Machine-learning estimates, not calculations

{"compound": "P4/mmm CuAu(001) on Pnma TiSi(110)", "method": "ML-predicted r2SCAN+rVV10", "work of separation (WoS) [J m⁻²]": 3.5}
{"compound": "P4/nmm Ta2Se(001) on P42/mnm MgSb2O6(100)", "method": "ML-predicted r2SCAN+rVV10", "remark": "this method failed a lab check: work of separation", "work of separation (WoS) [J m⁻²]": 0.5}
{"compound": "NbIr3 (100) (Pm-3m)/CaCd2As2 (0001) (P-3m1)", "method": "ML-predicted r2SCAN+rVV10", "remark": "this method failed a lab check: work of separation", "work of separation (WoS) [J m⁻²]": 2.4}
{"compound": "Fm-3m NiSi2(111) on Fm-3m Co2FeSi(111)", "method": "ML-predicted r2SCAN+rVV10", "work of separation (WoS) [J m⁻²]": 4.7}
{"compound": "Fm-3m YH2(111) on R-3m PtTe(0001)", "method": "ML-predicted r2SCAN+rVV10", "work of separation (WoS) [J m⁻²]": 1.1}
{"compound": "Pt2Ge (11-21) (P-62m)/Pd3Sn (111) (Pm-3m)", "method": "ML-predicted r2SCAN+rVV10", "work of separation (WoS) [J m⁻²]": 2.7}
{"compound": "Cu3NbS4 (110) (P-43m)/HfSe3 (001) (P21/m)", "method": "ML-predicted r2SCAN+rVV10", "work of separation (WoS) [J m⁻²]": 0.5}
{"compound": "SrHg (110) (Pm-3m)/TaC (100) (Fm-3m)", "method": "ML-predicted r2SCAN+rVV10", "work of separation (WoS) [J m⁻²]": 1.4}
{"compound": "ZrO2 (111) (Fm-3m)/BaBr2 (001) (Pnma)", "method": "ML-predicted r2SCAN+rVV10", "work of separation (WoS) [J m⁻²]": 0.6}
{"compound": "TaSi2 (0001) (P6422)/PbS (100) (Fm-3m)", "method": "ML-predicted r2SCAN+rVV10", "remark": "this method failed a lab check: work of separation", "work of separation (WoS) [J m⁻²]": 1.5}
{"compound": "SrZrO3 (110) (Pm-3m)/SrS (100) (Fm-3m)", "method": "ML-predicted r2SCAN+rVV10", "work of separation (WoS) [J m⁻²]": 0.7}
{"compound": "Sc(0001) on ReB2(11−20) (rhenium diboride structure)", "method": "ML-predicted r2SCAN+rVV10", "remark": "this method has passed no lab check, and failed one on pairs that react", "interfacial cleavage energy [J m⁻²]": 4.7}
{"compound": "ZrN (100) (Fm-3m)/LaZn5 (0001) (P6/mmm)", "method": "ML-predicted r2SCAN+rVV10", "work of separation (WoS) [J m⁻²]": 1.8}
{"compound": "Pd (111) (Fm-3m)/SrCu2O2 (100) (I41/amd)", "method": "ML-predicted r2SCAN+rVV10", "remark": "this method failed a lab check: work of separation", "work of separation (WoS) [J m⁻²]": 1.8}
{"compound": "B13C2 (0001) (R-3m)/WN (0001) (P-6m2)", "method": "ML-predicted r2SCAN+rVV10", "work of separation (WoS) [J m⁻²]": 6.5}
{"compound": "SrP (10-10) (P-62m)/AlInAs2 (112) (P-4m2) [zincblende (110)]", "method": "ML-predicted r2SCAN+rVV10", "work of separation (WoS) [J m⁻²]": 1.1}
{"compound": "Im-3m Li(110) on P63/mmc Ti3Al(0001)", "method": "ML-predicted r2SCAN+rVV10", "work of separation (WoS) [J m⁻²]": 2}
{"compound": "Au (001)/Ga-terminated Ti2GaC (0001)", "method": "ML-predicted r2SCAN+rVV10", "remark": "this method has passed no lab check, and failed one on pairs that react", "interfacial cleavage energy [J m⁻²]": 2.7}
{"compound": "P63/mmc PtSn(10-11) on Pmmn Cu3Al(100)", "method": "ML-predicted r2SCAN+rVV10", "work of separation (WoS) [J m⁻²]": 2.5}